These notes report only estimates from a machine-learned model of what the named methods would give, not calculations or measurements. Some random noise has been added.

When Sn-terminated orthorhombic perovskite-structured SrSnO3 (010) covered first with 10.2 P atoms per square nanometre and then with Co (0001) (remark: not checked against measurements) is treated with estimated DFT (r2SCAN), the impurity-modified work of separation is 0.7 J/m².
Entry for Mo (110)/Pd-terminated delafossite-structured PdCoO2 (0001) with Cl at an areal density of 13.1 nm^-2 between film and substrate (remark: this method has passed no lab check, and failed one on pairs that react): estimated r2SCAN+rVV10 relaxed adhesion energy (work per area to split the interface, minimized over which surface keeps the impurity) = 2.3 J/m².
At the estimated r2SCAN+rVV10 level, the interfacial work of separation for B-type pentoxide-structured Nb2O5 (111) covered first with 12.9 atoms of Zr per square nanometre and then with W (110) (remark: this method failed a lab check: a work of adhesion's change between two substrates) is 2.7 J/m².
For an interface holding N impurities at 3.6e14 cm⁻² between Ag (111) and pseudobrookite-structured Ta3N5 (110) (remark: this method failed its lab check), the relaxed separation work at the estimated r2SCAN+rVV10 level of theory is about 1.00 J/m².
